Properties predicted by machine learning for real and hypothetical materials.

## CdGa4As4Te (space group R3m), As on Te's site
ML-r2SCAN with HSE06 band edges results
remark: further charges may be stable
trap level E_t − E_v (0/1-): 0.10 eV

## intermetallic LaFeAl4 (021) surface (space group Cmcm, no. 63)
ML-DFT-r2SCAN results
surface formation energy: 1.29 J/m2

## Bi14O13S8 (space group R-3, no. 148)
ML-DFT-r2SCAN results
r2SCAN high-frequency relative permittivity: 8.7

## ScTi4N6 (space group Cmcm), (130) surface
ML-DFT-r2SCAN results
surface formation energy: 1.54 J/m2